Machine-learning estimates for possibly hypothetical materials:

crystal  symmetry  system  method  remark  result
RuBa gate electrode on amorphous SiO2  -  -  ML-DFT-r2SCAN  a learned potential made the glass  unrelaxed W_sep 2.0 J m-2
amorphous Ti0.82Ta0.18O1.34N0.5  -  -  ML-r²SCAN with HSE06's shift  a learned potential made the glass; this method failed a lab check  predicted Tauc gap 3.2 eV
MnPd3O8  No. 10  (1 2 1) facet, from the bulk band edges  ML-DFT-HSE06  -  ionization potential 8.3 eV
BaPdIn  No. 57  -  ML-DFT-r2SCAN  -  predicted energy band gap 0.0 eV
Ag3Bi3Sn  No. 12  -  ML-DFT-r2SCAN  -  predicted energy band gap 0.0 eV
Y5Rh  No. 12  -  ML-DFT-r2SCAN  -  modulus of rigidity (G) 27 GPa
YFeAgIn  F-43m  -  ML-DFT-r2SCAN  -  predicted energy band gap 0.0 eV
non-crystalline ZrHfOxNy (Zr:Hf = 68:32, O:N = 80:20)  -  -  ML-r²SCAN+rVV10  a learned potential made the glass  density (d) 6.9 g/cm³
Mg5Sr2O7  No. 36  (0 1 0) facet  ML-DFT-r2SCAN  -  ionization potential 4.6 eV
K6RbTiTe17  C2/m  (001) surface, from the bulk band edges  ML-r²SCAN+rVV10  -  ionization potential 4.2 eV
ErSc2Zn17InPt4  Cmm2  -  ML-DFT-r2SCAN  4f levels left out  predicted energy band gap 0.0 eV
gold  No. 139  isolated Si solute atom  ML-DFT-r2SCAN  -  solution energy relative to the elemental solute 1.0 eV
Ni alloyed with Tl (T = 600 K)  -  -  ML-DFT-r2SCAN  -  ΔG_seg at grain boundaries -1.0 eV
BaSnO3 (110) on a Bi2Te2S (0001) substrate  -  -  ML-r²SCAN+rVV10 with HSE06 band edges  -  VBO (BaSnO3 − Bi2Te2S) -2.2 eV
As(BF4)F4  No. 63  -  ML-DFT-r2SCAN  -  ε_elec from r2SCAN 1.9
Ba2Ca4Zr3Si3O18  No. 6  -  ML-DFT-r2SCAN  without LO-TO splitting  ω_max(Γ) 992 1/cm
sodium metaaluminate  No. 136  -  ML-r²SCAN+U  without LO-TO splitting  ω_max(Γ) 920 1/cm
Rb7GePt2Se5S2  No. 44  -  ML-r²SCAN and r²SCAN+rVV10  -  static relative permittivity 8
C9H10N2O  No. 2  -  ML-DFT-HSE06  -  electronic part of the relative permittivity (εel) 2.9
Be4PoTe3  No. 215  temperature: 300  ML-r²SCAN+rVV10  -  average LTC at 300 K excluding isotope scattering, from r2SCAN Boltzmann transport calculations 60 W m⁻¹ K⁻¹
In0.625Ga0.375As0.75P0.25/In0.0625Al0.9375As on InP(001)  -  -  ML-HSE06 with spin–orbit coupling  this method failed a lab check  CBO (In0.0625Al0.9375As − In0.625Ga0.375As0.75P0.25) 0.6 eV
Ca2ZnAl3  R-3m  -  ML-DFT-r2SCAN  -  formation enthalpy -0.3 eV atom⁻¹
crystalline Re3Zr gate electrode on amorphous Al2O3, interfacial oxygen 7 nm⁻²  -  -  ML-DFT-r2SCAN  a learned potential made the glass; this method failed a lab check  effective work function 4.4 eV
Mg16Cd7GeO8Se16  Pm  (010) surface  ML-DFT-r2SCAN  -  surface energy σ 0.5 J m-2